These calculated values have been blurred a little, so none is exact.

Density functional theory with approximate r²SCAN puts the energy relative to the main interface site (in place of Si, in the sixth atomic layer of Si0.75Ge0.25) for substitutional Pb on Ge or Si sites at the Si/Si₀.₇₅Ge₀.₂₅(001) heterointerface (sheet concentration of 1.66×10¹⁴ atoms/cm²) (remark: the alloy is an ordered stand-in) at about -0.03 eV.
This section concerns substitutional Sn on Ge or Si sites at the Si/Si₀.₇₅Ge₀.₂₅(001) heterointerface (sheet concentration of 1.66×10¹⁴ atoms/cm²) (remark: the alloy is an ordered stand-in), whose energy relative to the main interface site (in place of Ge, in the interior of Si0.75Ge0.25) in approximate r²SCAN is about 0.0 eV.
For the energy relative to the main interface site (in place of P, in the first atomic layer of In0.5Ga0.5P) of the Sb-on-P substitutional defect at the interface of In₀.₅Al₀.₅P on (001)-oriented In₀.₅Ga₀.₅P (sheet concentration of 1.55×10¹⁴ atoms/cm²), approximate r²SCAN yields 0.0 eV.
With the approximate r²SCAN functional, the energy relative to the main interface site (in place of Si, in the first atomic layer of Si) for antimony substituted for germanium or silicon at the interface of Ge grown on Si(111) (sheet concentration of 1.95×10¹⁴ atoms/cm²) works out to about 0.01 eV.
When Bi in place of As or P at the interface of In0.5Al0.5As on InP(001) (1.43×10¹⁴ per cm²) is treated with approximate HSE06, the energy relative to the main interface site (in place of P, in the interior of InP) is about 0.08 eV.
Estimated energy relative to the main interface site (as an interstitial, in the interface) for N_Ge at the GaAs/Ge(110) heterointerface (sheet concentration of 1.46×10¹⁴ atoms/cm²) (approximate r²SCAN): 0.0 eV.
For substitutional Al on Ge or Si sites at the Si₀.₇₅Ge₀.₂₅/Si(110) interface (sheet concentration of 1.19×10¹⁴ atoms/cm²) (remark: the alloy is an ordered stand-in), the energy relative to the main interface site (in place of Si, in the first atomic layer of Si0.75Ge0.25) expected from approximate r²SCAN is about 0.07 eV.
The predicted energy relative to the main interface site (as an interstitial, in the interior of Si0.75Ge0.25) for the Na interstitial at the interface between Si₀.₇₅Ge₀.₂₅ and the Si(001) substrate (sheet concentration of 1.69×10¹⁴ atoms/cm²) (remark: the alloy is an ordered stand-in), using approximate r²SCAN, is -0.03 eV.
If you need the energy relative to the main interface site (in place of Ge, in the interior of Si0.5Ge0.5) for Si₀.₅Ge₀.₅ on Ge(001) with a substitutional P impurity (Ge or Si site) at the interface (sheet concentration of 1.55×10¹⁴ atoms/cm²) (remark: the alloy is an ordered stand-in), approximate r²SCAN gives -0.09 eV.
